Estimates for ideal, clean interfaces

- cubic NdB6(111) with a cubic LaSn3(111) overlayer: ML-predicted r2SCAN+rVV10 work of separation (WoS) 1.18 J/m^2
- orthorhombic Pb2OClF(001) with a cubic Ge(110) overlayer: ML-predicted r2SCAN+rVV10 work of separation (WoS) 0.77 J/m^2
- monoclinic NdS2(100) with a cubic CaS(100) overlayer: ML-predicted r2SCAN+rVV10 work of separation (WoS) 1.14 J/m^2
- orthorhombic InGaN2(010) [wurtzite (10-10)] with a Ruddlesden-Popper Ca3Ti2O7(110) overlayer: ML-predicted r2SCAN+rVV10 work of separation (WoS) 1.42 J/m^2
- Nb(110)/corundum-structured In2O3(11−20): ML-predicted r2SCAN+rVV10 (remark: this method failed a lab check: a work of adhesion's change between two substrates) interfacial cleavage energy 3.6 J/m^2
- monoclinic ZnSiO3(100) with a trigonal V6C5(0001) overlayer: ML-predicted r2SCAN+rVV10 (remark: this method failed a lab check: work of separation) work of separation (WoS) 1.17 J/m^2
- Al(111)/Ta-ended Ta2N(10−11): ML-predicted r2SCAN+rVV10 (remark: this method has passed no lab check, and failed one on pairs that react) interfacial cleavage energy 3.63 J/m^2
- antifluorite Mg2Si(111) with a rhombohedral KTbS2(10-14) overlayer: ML-predicted r2SCAN+rVV10 work of separation (WoS) 0.81 J/m^2